Estimates from a network trained on simulations for materials that may not exist (not simulated directly):

When TlMgCrF$_{6}$ (Ima2, orthorhombic) is calculated with ML-r²SCAN+U, the predicted bandgap energy is 3.80 eV.
When BaDyCuTe$_{3}$(011) (Cmcm, orthorhombic) (from the bulk band edges) is calculated with ML-r²SCAN+rVV10 (remark: 4f levels left out), the valence band maximum below the vacuum level is 5.07 eV.
When the (010) surface of Ba2RuSF6 (Cc) (from the bulk band edges) is calculated with ML-DFT-r2SCAN, the valence band maximum below the vacuum level is 5.04 eV.
We ran ML-HSE06 with spin–orbit coupling on the In$_{x}$Ga$_{1-x}$P (x = 0.3125)/GaAs$_{1-x}$P$_{x}$ (x = 0.6875) heterojunction, pseudomorphic on Ge(110) (remark: this method failed a lab check) and found that its valence band offset E$_{v}$(In$_{0.3125}$Ga$_{0.6875}$P) − E$_{v}$(GaAs$_{0.3125}$P$_{0.6875}$) is -0.21 eV.
When TiAl$_{3}$(112) on top of ZnO(10$\bar{1}$0) is calculated with ML-r²SCAN+rVV10 (remark: this method failed a lab check), the interfacial work of separation is 2.04 J m-2.
When Fe$_{2}$Si$_{2}$O$_{7}$(11$\bar{1}$) (C2/c, monoclinic) is calculated with ML-DFT-r2SCAN, the valence band maximum below the vacuum level is 7.35 eV.
We ran ML-DFT-r2SCAN on Ti$_{2}$Zn$_{3}$(001) (Cmcm, orthorhombic) and found that its WF is 4.31 eV.
We ran ML-DFT-r2SCAN on W$_{7}$Rh$_{2}$Al (P4/mmm, tetragonal) and found that its shear modulus is 138 GPa.